Surrogate-model predictions

estimated r²SCAN+rVV10 predicts that tetragonal MgGeP2(110)/cubic Mg2Ge(110) has a W_sep of 1.27 J/m^2.

estimated r²SCAN+rVV10 predicts that cubic Ta(110)/cubic La2O3(110) (remark: this method failed a lab check: work of separation) has a W_sep of 1.38 J/m^2.

estimated r²SCAN+rVV10 predicts that Fm-3m Rh(111) on I-42d SiO2(100) (remark: this method failed a lab check: work of separation) has a W_sep of 2.04 J/m^2.

estimated r²SCAN+rVV10 predicts that La(001) on Al-terminated aluminium diboride-type AlB2(0001) (remark: this method has passed no lab check, and failed one on pairs that react) has a W_sep of 2.07 J/m^2.

estimated r²SCAN+rVV10 predicts that tetragonal TaO2(100)/monoclinic TaAs2(10-1) has a W_sep of 0.77 J/m^2.

estimated r²SCAN+rVV10 predicts that cubic Ba2MgWO6(100)/triclinic Nb2Se9(001) has a W_sep of 0.56 J/m^2.

estimated r²SCAN+rVV10 predicts that tetragonal TiAl3(001)/rhombohedral AgScO2(0001) (remark: this method failed a lab check: work of separation) has a W_sep of 2.41 J/m^2.

estimated r²SCAN+rVV10 predicts that tetragonal TiAl(001)/orthorhombic Bi2GeO5(110) (remark: this method failed a lab check: work of separation) has a W_sep of 3.46 J/m^2.

estimated r²SCAN+rVV10 gives cubic NaBr(100)/tetragonal BaTe3(001) a W_sep of 0.17 J/m^2.

estimated r²SCAN+rVV10 gives orthorhombic Hf3AlN(021)/orthorhombic MoP2(010) a W_sep of 3.83 J/m^2.

estimated r²SCAN+rVV10 gives tetragonal BaHI(001)/cubic AgSbF6(100) a W_sep of 0.44 J/m^2.

estimated r²SCAN+rVV10 gives P-3m1 Ag2F(10-10) on R-3m Ba3Nb2O8(01-15) (remark: this method failed a lab check: work of separation) a W_sep of 0.97 J/m^2.